Estimates for ideal, clean interfaces

estimated r²SCAN+rVV10 gives orthorhombic BiInO3(010) on an orthorhombic RuAs2(010) substrate a work per unit area to separate the interface into two free surfaces of 1.1 J m⁻². estimated r²SCAN+rVV10 gives tetragonal CoGa3(111) on a pyrite-type RuTe2(111) substrate (remark: this method failed a lab check: work of separation) a work per unit area to separate the interface into two free surfaces of 2 J m⁻². estimated r²SCAN+rVV10 gives orthorhombic AuSn4(010) on a bcc Nb(100) substrate a work per unit area to separate the interface into two free surfaces of 3.1 J m⁻². estimated r²SCAN+rVV10 gives oP10-CrB4(100) on a hexagonal MoN(10-10) substrate a work per unit area to separate the interface into two free surfaces of 4.8 J m⁻². estimated r²SCAN+rVV10 predicts that cubic LaB6(111) on a rhombohedral InSe(0001) substrate (remark: this method failed a lab check: work of separation) has a work per unit area to separate the interface into two free surfaces of 0.4 J m⁻². estimated r²SCAN+rVV10 gives pyroxene-type BiGaO3(001) on a trigonal Si3N4(10-10) substrate a work per unit area to separate the interface into two free surfaces of 2.5 J m⁻². estimated r²SCAN+rVV10 predicts that Fm-3m ScS(100) on Fd-3m YIr2(100) has a work per unit area to separate the interface into two free surfaces of 2.4 J m⁻². estimated r²SCAN+rVV10 gives P63/mmc Pt2Si3(0001) on P63/mmc Al5C3N(0001) (remark: this method failed a lab check: work of separation) a work per unit area to separate the interface into two free surfaces of 1.6 J m⁻². estimated r²SCAN+rVV10 predicts that tetragonal CdSnP2(101) on a zinc-blende ZnTe(110) substrate has a work per unit area to separate the interface into two free surfaces of 0.6 J m⁻². estimated r²SCAN+rVV10 predicts that bcc Na(110) on a trigonal Li2CeP2(0001) substrate (remark: this method failed a lab check: work of separation) has a work per unit area to separate the interface into two free surfaces of 0.6 J m⁻². estimated r²SCAN+rVV10 predicts that hexagonal BeO(10-10) on a rhombohedral TlSbTe2(0001) substrate has a work per unit area to separate the interface into two free surfaces of 0.3 J m⁻². estimated r²SCAN+rVV10 gives orthorhombic CuTe(001) on a cubic C(100) substrate (remark: this method failed a lab check: work of separation) a work per unit area to separate the interface into two free surfaces of 0.5 J m⁻². estimated r²SCAN+rVV10 gives hexagonal La(0001) on a trigonal Tm2O2S(0001) substrate (remark: this method failed a lab check: work of separation) a work per unit area to separate the interface into two free surfaces of 2.1 J m⁻². estimated r²SCAN+rVV10 gives β′-TaRu(111) on a cubic CaF2(111) substrate (remark: this method failed a lab check: work of separation) a work per unit area to separate the interface into two free surfaces of 0.9 J m⁻². estimated r²SCAN+rVV10 predicts that rhombohedral Bi(01-12) on an orthorhombic Ca2Ge(100) substrate (remark: this method failed a lab check: work of separation) has a work per unit area to separate the interface into two free surfaces of 1 J m⁻². estimated r²SCAN+rVV10 gives cubic ScSb(100) on a face-centered cubic Ag(100) substrate a work per unit area to separate the interface into two free surfaces of 1.7 J m⁻².